# Surrogate-model predictions for possibly hypothetical materials (not simulated directly)

Calculations on ordered Sn0.0625Si0.9375F4 in P-43m, #215 with ML-r²SCAN yield a Young's modulus of 15.2 GPa.